| compound | symmetry | method | predicted band gap E$_{g}$ [eV] |
|---|---|---|---|
| Si$_{7}$H$_{10}$I$_{2}$As$_{2}$OSe | P-1 | ML-HSE06 | 3.3 |
| SrMg(IrO$_{3}$)$_{2}$ | R-3m | ML-DD-RSH-CAM with spin-orbit coupling | 1.6 |
| GdIn3O6 | Ia-3 | ML-HSE06 | 3.1 |
| MgTi$_{3}$(P$_{2}$O$_{7}$)$_{2}$ | P2$_{1}$/c | ML-HSE06 | 2.7 |
| Pb(AtO$_{3}$)$_{2}$ | P-3 | ML-HSE06+D3 | 2.6 |
| MgZn$_{2}$Te$_{3}$ | Cc | ML-evGW0 | 3.1 |
| C$_{18}$H$_{18}$N$_{2}$O$_{8}$ | P-1 | ML-HSE06 | 3.4 |
| LaYScGaO$_{6}$ | P-1 | ML-evGW0 | 7.4 |
| LaSbF8 | C2/m | ML-DD-r²SCANH with spin-orbit coupling | 10.5 |
| GeTa3S6 | P63/mcm | ML-HSE06 | 0.0 |
| Hg$_{11}$Fe$_{2}$O$_{14}$ | Pmma | ML-HSE06 | 1.2 |
| Zn$_{2}$Si$_{2}$AsSb$_{3}$ | C2 | ML-HSEsol | 1.0 |